Estimates, from a fitted model

# ML-estimated band gap E_g [eV]; ML-estimated high-frequency relative permittivity
GaN0.89As0.11, 2.39 5.8
Er2Mo3S12, 1.74 6.8
P0.92Bi0.08, 0.51 12.9
Bi0.31Y1.69Se3, 1.10 9.8
K2CdI4, 3.61 3.36
K2CuSnSe4, 1.49 5.6
Zr0.94Mo0.06Br3.1, 0.98 7.4
CsPbI1.6Br1.4, 2.09 4.63
CsEu2Cu3S5, 1.34 7.7
Na2Cd(SnSe3)2 [Fdd2], 2.15 5.5
KSGeSe, 2.27 4.79
Li2ErCu3Te4, 0.97 9.4
CsNiZrS3, 0.93 7.2
Cs2OsCl6, 1.73 3.34
Al4Ag2Ge2S11, 3.03 5.2
Mo0.22W0.78S2, 2.08 11.4
CeClGeO2, 2.43 4.32
KV3S2O12, 1.85 3.29
Sr2NiSO6, 4.07 3.22
Ga3AlIrS7, 2.66 5.9
V4FeO11 [P21/c], 1.55 4.81
Pr0.8Nd0.2LuSe3, 1.53 7.6
K4MgSe3.99Te0.01HO0.5, 2.40 3.39
Cs2KTlBr6, 2.22 3.49
CeOSb0.6Co0.4Se2, 0.59 11.3
CoSe(CrO3)2, 2.47 4.32
SbH56C24I9N4, 2.02 3.17
Cu4HgGe2S7, 1.41 8.3
CsSnBr0.92F2.08, 3.56 3.04
In2NaLi0.75Ag0.25Se4, 2.02 6.4
GaSnPSe, 1.00 10.1
Li5YSe4, 3.04 4.88